# ML estimates for real and hypothetical materials

## MoGaScO6 in P4_2nm, Mo-site Ti
ML-HSE06 results
remark: further charges may be stable
donor level (1+/0) above E_v: 0.6 eV